Surrogate-model predictions:

[ML-r2SCAN] orthorhombic MgAl2SiC3 (space group Pmn2_1): ΔE_f = -0.2 eV atom⁻¹
[ML-r²SCAN+rVV10 with HSE06 band edges] Pt (001) coating on NaTaO3 (001) (orthorhombic perovskite structure): Schottky barrier height for electrons = 1.0 eV
[ML-r²SCAN+U] triclinic Na5Bi2Cl12 (space group P-1): Drude plasma frequency = 0.6 eV
[ML-r²SCAN+rVV10] orthorhombic Sc2Sn2Bi3ClO9 (space group Pna2_1): incompressibility = 52 GPa
[ML-r2SCAN] crystalline AlMo on amorphous Al2O3, with 7 interfacial O atoms per nm² (remark: a learned potential made the glass; this method failed a lab check): EWF = 4.1 eV
[ML-r²SCAN+rVV10 with HSE06 band edges] KI (110) (Fm-3m)/SrSi6N8 (110) (Imm2) interface: valence-band offset (KI minus SrSi6N8) = -0.3 eV
[ML-r2SCAN] LaSc2Co9 (space group R-3m), Co and Sc on each other's sites, charge: 0: formation energy of a pair of neighbouring anti-site defects = 1.0 eV
[ML-r2SCAN] Ta3Sb on amorphous Al2O3 (remark: a learned potential made the glass): work per unit area to separate the interface without relaxation = 0.7 J m-2